| formula | space group | method | bulk modulus K [GPa] |
|---|---|---|---|
| V5Ru6Zn | Cmmm | ML-r²SCAN | 256 |
| InAsF6 | R-3 | ML-r²SCAN | 15.1 |
| La6Ni3Pd3Sb16S | P-43n | ML-r²SCAN | 76 |
| Li7Ti8FeCo9 | Pm-3m | ML-r2SCAN+rVV10 | 91 |
| Li5Pt2H9 | I4/mcm | ML-r²SCAN | 43.0 |
| TcSnO4 | Cmmm | ML-r²SCAN | 227 |
| In2Ge | P21/m | ML-r²SCAN | 44.0 |
| La5Cr3Ni4Pd4Au5 | I4mm | ML-r2SCAN+rVV10 | 107 |